compound	space group	method	E$_{ad}$ of O using r²SCAN [eV]
PrMn$_2$(0001)	P6$_3$/mmc	ML-r²SCAN	-2.4